# Learned estimates of DFT results (not calculations)

In0.9375Ga0.0625As/In0.1875Al0.8125As0.1875Sb0.8125 on In0.75Ga0.25Sb(001) by ML-HSE06+SOC (remark: this method failed a lab check) → hole barrier from the first layer into the second -0.02 eV
Ge/In0.6875Al0.125Ga0.1875As on GaAs(001) by ML-HSE06+SOC (remark: this method failed a lab check) → hole barrier from the first layer into the second 0.38 eV
In0.4375Al0.1875Ga0.375As0.625P0.375/In0.125Ga0.875As (substrate: In0.625Ga0.375P(001)) by ML-HSE06+SOC (remark: this method failed a lab check) → hole barrier from the first layer into the second -0.23 eV
Al0.9375Ga0.0625P/CdS (substrate: GaAs(001)) by ML-HSE06+SOC (remark: this method failed a lab check) → hole barrier from the first layer into the second 0.64 eV
In0.5625Ga0.4375As/In0.8125Ga0.1875As0.5625P0.4375 (substrate: InP(001)) by ML-HSE06+SOC (remark: this method failed a lab check) → hole barrier from the first layer into the second 0.16 eV
In0.125Ga0.875Sb/In0.1875Al0.8125As (substrate: InP(110)) by ML-HSE06+SOC (remark: this method failed a lab check) → hole barrier from the first layer into the second 1.33 eV
In0.125Ga0.875P/AlAs (substrate: AlAs0.77Sb0.23(110)) by ML-HSE06+SOC (remark: this method failed a lab check) → hole barrier from the first layer into the second 0.25 eV
In0.375Ga0.625Sb/In0.9375Ga0.0625As0.8125P0.1875 on In0.85Ga0.15As(110) by ML-HSE06+SOC (remark: this method failed a lab check) → hole barrier from the first layer into the second 0.94 eV
Ge/Si0.40625Ge0.59375 (substrate: Si0.625Ge0.375(001)) by ML-HSE06+SOC (remark: this method failed a lab check) → hole barrier from the first layer into the second 0.44 eV
In0.1875Ga0.8125Sb/In0.375Al0.4375Ga0.1875Sb (substrate: GaAs(001)) by ML-HSE06+SOC (remark: this method failed a lab check) → hole barrier from the first layer into the second 0.16 eV
GaP/Al0.6875Ga0.3125As (substrate: AlAs0.0625P0.9375(001)) by ML-HSE06+SOC (remark: this method failed a lab check) → hole barrier from the first layer into the second -0.24 eV
GaAs0.5Sb0.5/In0.5625Ga0.4375As (substrate: GaAs0.8125Sb0.1875(001)) by ML-HSE06+SOC (remark: this method failed a lab check) → hole barrier from the first layer into the second 0.40 eV
In0.3125Al0.6875As/In0.3125Al0.6875As0.875P0.125 (substrate: InP(001)) by ML-HSE06+SOC (remark: this method failed a lab check) → hole barrier from the first layer into the second 0.02 eV
In0.75Ga0.25P/In0.1875Al0.75Ga0.0625As0.9375Sb0.0625 (substrate: GaSb(001)) by ML-HSE06+SOC (remark: this method failed a lab check) → hole barrier from the first layer into the second -0.09 eV
InP/In0.1875Al0.8125As0.75Sb0.25 (substrate: In0.375Ga0.625As(001)) by ML-HSE06+SOC (remark: this method failed a lab check) → hole barrier from the first layer into the second -0.35 eV
In0.1875Al0.375Ga0.4375As/Hg0.375Zn0.625S (substrate: InP(001)) by ML-HSE06+SOC (remark: this method failed a lab check) → hole barrier from the first layer into the second 0.72 eV
In0.5Al0.3125Ga0.1875As/In0.1875Al0.6875Ga0.125As on GaAs(001) by ML-HSE06+SOC (remark: this method failed a lab check) → hole barrier from the first layer into the second 0.30 eV
GaAs/GaAs0.5625P0.4375 (substrate: InP(001)) by ML-HSE06+SOC (remark: this method failed a lab check) → hole barrier from the first layer into the second 0.08 eV
AlAs0.75P0.25/Si0.75Ge0.25 on Si(001) by ML-HSE06+SOC (remark: this method failed a lab check) → hole barrier from the first layer into the second -0.48 eV
GaP0.6875Sb0.3125/In0.625Al0.375P on GaAs(001) by ML-HSE06+SOC (remark: this method failed a lab check) → hole barrier from the first layer into the second 0.78 eV
In0.3125Ga0.6875P/In0.375Al0.5625Ga0.0625As (substrate: GaP(001)) by ML-HSE06+SOC (remark: this method failed a lab check) → hole barrier from the first layer into the second -0.39 eV
GaSb/Zn0.9375Mg0.0625Se0.1875Te0.8125 (substrate: InAs(001)) by ML-HSE06+SOC (remark: this method failed a lab check) → hole barrier from the first layer into the second 0.86 eV
GaAs/In0.25Al0.75As0.4375Sb0.5625 (substrate: GaP(001)) by ML-HSE06+SOC (remark: this method failed a lab check) → hole barrier from the first layer into the second -0.53 eV
Zn0.125Cd0.875Se/Cd0.125Mg0.875Se0.4375Te0.5625 (substrate: InP(001)) by ML-HSE06+SOC (remark: this method failed a lab check) → hole barrier from the first layer into the second -0.22 eV
Zn0.3125Cd0.6875Se/In0.0625Ga0.9375As0.75Sb0.25 (substrate: InP(001)) by ML-HSE06+SOC (remark: this method failed a lab check) → hole barrier from the first layer into the second -1.09 eV
Si/In0.375Al0.5Ga0.125As (substrate: GaAs(110)) by ML-HSE06+SOC (remark: this method failed a lab check) → hole barrier from the first layer into the second -0.01 eV
ZnS0.3125Se0.6875/In0.1875Al0.5Ga0.3125As (substrate: GaAs(001)) by ML-HSE06+SOC (remark: this method failed a lab check) → hole barrier from the first layer into the second -0.86 eV
InAs/Zn0.75Cd0.25Se (substrate: GaP(001)) by ML-HSE06+SOC (remark: this method failed a lab check) → hole barrier from the first layer into the second 1.16 eV
In0.5Ga0.5P/AlP0.8125Sb0.1875 (substrate: Zn0.5Mg0.5Se(001)) by ML-HSE06+SOC (remark: this method failed a lab check) → hole barrier from the first layer into the second -0.05 eV
In0.3125Ga0.6875P/AlAs0.625P0.375 (substrate: GaP(110)) by ML-HSE06+SOC (remark: this method failed a lab check) → hole barrier from the first layer into the second 0.27 eV
In0.25Ga0.75As0.125P0.875/GaP (substrate: GaAs(110)) by ML-HSE06+SOC (remark: this method failed a lab check) → hole barrier from the first layer into the second -0.02 eV
In0.1875Ga0.8125As0.625Sb0.375/In0.875Ga0.125As0.125P0.875 on InP(001) by ML-HSE06+SOC (remark: this method failed a lab check) → hole barrier from the first layer into the second 0.71 eV